# Approximate values from a learned model for materials that may not exist (not simulated directly)

When the S₂Se₂SiSr₂(010) surface in Amm2, orthorhombic (from the bulk band edges) is calculated with ML-HSE06, the valence band maximum below the vacuum level is 4.75 eV.

When the Ge₂MgNd₂(211) surface in P4/mbm, tetragonal is calculated with ML-r2SCAN, the surface energy σ is 1.14 J m-2.